Surrogate-model predictions

estimated r2SCAN+rVV10 predicts that ScPd3(110) (Pm-3m) on top of TaC(100) (Fm-3m) has a work of separation of 2.6 J/m².
estimated r2SCAN+rVV10 gives TaSb2(20-1) (C2/m) on top of Bi4Se3(0001) (R-3m) a work of separation of 0.53 J/m².
estimated r2SCAN+rVV10 predicts that TaAs(101) (I41md) on top of PtSn2(111) (Fm-3m) has a work of separation of 1.44 J/m².
estimated r2SCAN+rVV10 gives Ho(0001) (P63/mmc) on top of Pd2Si(0001) (P-62m) a work of separation of 3.8 J/m².
estimated r2SCAN+rVV10 predicts that Co(0001) on WC-ended W2C(110) (ζ-Fe2N structure) (remark: this method has passed no lab check, and failed one on pairs that react) has a work of separation of 4.29 J/m².
estimated r2SCAN+rVV10 gives HfSi2(021) (Cmcm) on top of V3B2(100) (P4/mbm) a work of separation of 4.17 J/m².
estimated r2SCAN+rVV10 gives R-3 ZnGeO3(0001) on F-43m CuI(111)A a work of separation of 0.6 J/m².
estimated r2SCAN+rVV10 predicts that ScSi(111) (Cmcm) on top of Os(10-11) (P63/mmc) has a work of separation of 5.16 J/m².
estimated r2SCAN+rVV10 gives Zr(0001) (P63/mmc) on top of Ca3SiO(110) (Pnma) (remark: this method failed a lab check: work of separation) a work of separation of 1.65 J/m².
estimated r2SCAN+rVV10 predicts that the PdSi(111)/Ga(010) interface (remark: this method has passed no lab check, and failed one on pairs that react) has a work of separation of 2.01 J/m².
estimated r2SCAN+rVV10 predicts that P63/mmc CuScO2(10-10) on Fm-3m SrS(100) has a work of separation of 0.49 J/m².
estimated r2SCAN+rVV10 predicts that the RhSi(110)/Ag(111) interface (remark: this method has passed no lab check, and failed one on pairs that react) has a work of separation of 2.16 J/m².